Estimates, from a fitted model

For each compound: ML-estimated forbidden gap [electron volts]; ML-estimated polycrystalline bulk modulus [GPa]; ML-estimated thermal conductivity [W/(m K)]; ML-estimated Debye temperature [kelvin]
BaSc2S4 is 2.37, 71, 2.03, 340
CaZn2P1.92As0.08 is 1.72, 71, 5.0, 400
As2MoO6 is 2.49, 34.7, 2.62, 320
Be(IO3)2 is 4.22, 24.6, 1.91, 260
Mg2AgS0.75Se2.25 is 2.30, 51, 0.76, 220
Sn0.98In0.02S (Pnma, #62) is 1.09, 35.0, 1.35, 220
Lu6S4N3Br is 2.49, 80, 3.03, 260
In0.29Al0.71Sb is 1.40, 54, 7.9, 260
Ba2EuBr7 is 3.12, 25.4, 0.78, 150
Cu1.96S0.96Se0.04 is 1.99, 86, 0.92, 250
In0.6Ga0.95As0.05P0.4 is 0.77, 56, 2.43, 240
Ca2Sb3I4Br9 is 2.52, 15.0, 0.487, 130
Mn4Cr3C2N2O14 is 2.76, 102, 2.33, 440
rubidium hafnium chloride is 5.25, 14.6, 0.88, 160
CaMg0.96Mn0.04SiO4 is 6.17, 112, 3.28, 630
GeMgS4Sr is 3.30, 41.6, 1.43, 300
Li2Cu(TeO4)2 is 2.89, 84, 3.41, 440
Bi8AsAuBr9 is 1.01, 24.8, 0.315, 120
NaGaSe2 is 2.93, 30.9, 1.62, 210
Cl0.8I0.2 is 2.50, 8.6, 0.91, 130
AsPBr is 1.95, 14.5, 2.30, 170
NSbTe is 0.72, 39.0, 3.52, 200
F-43m Al0.92Ga0.08P is 2.47, 89, 28.4, 520
In2FeSi2Te4S4 is 1.44, 33.2, 0.96, 210
InAgHgTe3 (Cm, #8) is 0.63, 37.5, 0.68, 140
Mg4Sb3 is 0.73, 37.7, 1.61, 230
Sr2SO5 is 5.69, 68, 1.78, 360
Mg2CO3 is 5.91, 101, 6.1, 670
Zn0.8Sr0.2S is 3.26, 62, 1.71, 310
NaEuSe2 is 1.42, 41.2, 1.90, 210
CaZr0.88Fe0.12O3 is 3.13, 160, 3.02, 590
KAsS2 is 2.23, 15.2, 1.51, 190